crystal & symmetry & case & functional & remark & result \\
\hline
monoclinic GeSc$_{5}$Te$_{5}$ & C2/m & - & ML-r2SCAN meta-GGA & - & G 38 GPa \\
tetragonal zinc germanium arsenide & I$\bar{4}$2d & $\mathrm{Zn_{As}}$ & ML-DD-RSH-CAM & further charges may be stable & (0/−) defect level above the top of the valence band 0.7 eV \\
Mg16HfTi7O32 & C2 & - & ML-r2SCAN meta-GGA & - & G 80 GPa \\
Au(111) grown on HfGe$_{2}$(021) & - & - & ML-r2SCAN+rVV10 & this method failed a lab check & work of separation 2.0 J/m² \\